Rough figures, taken from calculations and perturbed at random

| Compound | Symmetry | System | Method | Remark | Result |
|---|---|---|---|---|---|
| ZrSiO4 | I41/amd | F on O's site next to F on O's site | approximate HSE06 | the host may rearrange around F_O–F_O(-1); the host may rearrange around F_O(-1) | binding energy of the complex (isolated defects minus complex) for (F_{O}-F_{O})^-1 formed from F_{O}^-1 + F_{O}^0 0.87 eV |
| wurtzite AlN | P63mc | Si on Al's site next to Si on Al's site | approximate HSE06 | - | binding energy of the complex (isolated defects minus complex) for (Si_{Al}-Si_{Al})^+2 formed from Si_{Al}^+1 + Si_{Al}^+1 -0.47 eV |
| rutile titania | - | migration of the He interstitial, charge state 0 | approximate r2SCAN | - | E_mig along [0 0 1] 0.22 eV |
| rutile GeO2 | P42/mnm | As on Ge's site next to a vacancy of Ge | approximate HSE06 | the host may rearrange around As_Ge–v_Ge(0); As_Ge–v_Ge can rearrange into a lower defect | (−2/0) charge transition level above the VBM 1.35 eV |
| HZO | Pc | complex formed by a substitutional N impurity at the O site and a substitutional Y impurity at the Zr site, atomically ordered alloy | approximate HSE06 | - | (+2/+3) charge transition level above the VBM 1.62 eV |
| sapphire (aluminum oxide) | - | complex formed by a substitutional C impurity at the O site and a substitutional Ca impurity at the Al site | approximate HSE06 | - | (−1/+1) charge transition level above the VBM 4.08 eV |
| IGZO | P2/m | complex formed by a substitutional Sn impurity at the Ga site and an O self-interstitial, atomically ordered alloy | approximate HSE06 | - | binding energy of the complex (isolated defects minus complex) for n-type limit, EF = Ec 1.48 eV |
| h-boron nitride | P63/mmc | boron–nitrogen divacancy | approximate HSE06 | the host may rearrange around v_B–v_N(+2); v_B can rearrange into a lower defect | binding energy of the complex (isolated defects minus complex) for (Va_{B}-Va_{N})^+2 formed from Va_{B}^0 + Va_{N}^+1 + h⁺ 3.83 eV |
| silicon-I | - | complex formed by Sb at a substitutional site and Zn at a substitutional site | approximate HSE06 | - | binding energy of the complex (isolated defects minus complex) for neutral pair from neutral constituents 2.16 eV |
| 4H-SiC | P63mc | C vacancy | approximate HSE06 | - | (−2/−1) charge transition level below the CBM 0.49 eV |
| zinc-blende gallium(III) arsenide | - | complex formed by a substitutional Mg impurity at the Ga site and a vacant As site | approximate HSE06 | - | (0/+2) charge transition level above the VBM -0.12 eV |
| monoclinic zirconium dioxide | - | migration of the S interstitial, charge state -2 | approximate r2SCAN | r2SCAN's barrier changed by +0.90 eV from the smaller supercell to the larger, so it may not be converged in the cell's size; The r2SCAN search in 240 sites also met a path whose top is at only about 1.1 eV | migration barrier in the (1 0 0) plane 2.68 eV |
| cubic yttria | Ia-3 | complex formed by a substitutional Ge impurity at the Y site and an interstitial H atom | approximate HSE06 | - | (−2/0) charge transition level above the VBM 3.86 eV |
| zinc-blende indium(III) phosphide | - | complex formed by a substitutional C impurity at the P site and a P-on-In antisite | approximate HSE06 | - | binding energy of the complex (isolated defects minus complex) for (C_{P}-P_{In})^0 formed from C_{P}^-1 + P_{In}^+1 0.64 eV |
| CuAu-type As2GaIn | - | complex formed by a substitutional Si impurity at the In site and a substitutional Te impurity at the As site, atomically ordered alloy | approximate HSE06 | - | binding energy of the complex (isolated defects minus complex) for p-type limit, EF = Ev -0.25 eV |
| polar orthorhombic hafnia | - | migration of the Ti interstitial, charge state +4 | approximate r2SCAN | - | E_mig along [0 0 1] 3.02 eV |
| Ge | Fd-3m | Cu migration by the interstitial mechanism, diamond-cubic, charge +1 | approximate r2SCAN | The lowest form's or the saddle's largest moves, in the smaller cell and then in HSE06, add up to over 0.8 Å, so HSE06's value is less sure | energy barrier for three-dimensional migration 0.03 eV |
| 2H-tungsten diselenide | P63/mmc | complex formed by a substitutional O impurity at the Se site and a substitutional Ta impurity at the W site | approximate HSE06 | - | binding energy of the complex (isolated defects minus complex) for (O_{Se}-Ta_{W})^0 formed from O_{Se}^0 + Ta_{W}^-1 + h⁺ 0.66 eV |
| TaN | P-6m2 | Al migration by the vacancy mechanism, WC-type, on Ta's site, paired with a vacancy of Ta | approximate r2SCAN | 2 of the search's elastic bands or relaxations gave no result, which could hide a lower path | migration barrier in the (0 0 1) plane 3.59 eV |
| α-quartz silicon dioxide | - | complex formed by a substitutional C impurity at the Si site and a vacant Si site | approximate HSE06 | C_Si–v_Si(0) may not be converged; C_Si–v_Si can rearrange into a lower defect | binding energy of the complex (isolated defects minus complex) for (C_{Si}-Va_{Si})^0 formed from C_{Si}^0 + Va_{Si}^0 0.51 eV |
| rutile SnO2 | P42/mnm | Sb on Sn's site next to Sb on Sn's site | approximate HSE06 | - | binding energy of the complex (isolated defects minus complex) for (Sb_{Sn}-Sb_{Sn})^+2 formed from Sb_{Sn}^+1 + Sb_{Sn}^+1 -0.51 eV |
| wurtzite ZnO | P63mc | N on O's site next to S on O's site | approximate HSE06 | N_O–S_O can rearrange into a lower defect | (0/+1) charge transition level above the VBM 1.28 eV |
| wurtzite GaN | P63mc | C on N's site next to Sn on Ga's site | approximate HSE06 | - | binding energy of the complex (isolated defects minus complex) for (C_{N}-Sn_{Ga})^+1 formed from C_{N}^0 + Sn_{Ga}^+1 0.37 eV |
| β-silicon nitride | P63/m | complex formed by a substitutional O impurity at the N site and a Si-on-N antisite | approximate HSE06 | - | (0/+2) charge transition level above the VBM 2.65 eV |